Estimates, from a fitted model

Table. ML-estimated formation enthalpy [eV/atom].
BiSe<sub>0.7</sub>IO<sub>0.3</sub>: -0.53
Li<sub>9</sub>Se<sub>3</sub>N: -1.12
Ag<sub>8</sub>SnPb<sub>2</sub>S<sub>8</sub>: -0.27
Ga<sub>4</sub>HfO<sub>8</sub>: -2.59
Li<sub>2</sub>CoSi: -0.34
Cd<sub>2</sub>In: -0.03
Ba7Cl6O4: -2.99
Mn6N5.184O0.216: -0.43
O<sub>3</sub>F: -0.01
DyH<sub>3</sub> (dysprosium trihydride): -0.63
CsAg<sub>2</sub> (Fd-3m): 0.01
Bi<sub>3</sub>BN<sub>2</sub>O<sub>3</sub>: -0.94
IrLi<sub>2</sub>S<sub>3</sub>: -0.95
AlAu: -0.41
Cd<sub>2</sub>S: -0.41
SbIO: -0.93
Sr(AsO<sub>3</sub>)<sub>2</sub>: -2.05
Mg<sub>2</sub>Zr<sub>3</sub>: -0.06
SbCoO<sub>4</sub>: -1.46
BaAs<sub>2</sub>O<sub>6</sub>: -2.03
Sr3Dy6SiO14: -3.67
Be<sub>9</sub>Ge<sub>2</sub>Bi<sub>6</sub>P<sub>2</sub>: 0.01
VRe: -0.37
BrH<sub>4</sub>FS<sub>4</sub>: -0.30
As6O11: -1.37
AlZnCo<sub>2</sub> (Fm-3m): -0.32
Na3O14V5: -2.39
RbPS<sub>3</sub>: -0.83
Hf3Mn2Si3Se12S4: -1.00
VCu<sub>2</sub>Sn: -0.04
SI: 0.05
Ag<sub>2</sub>Cl<sub>6</sub>Sn: -0.94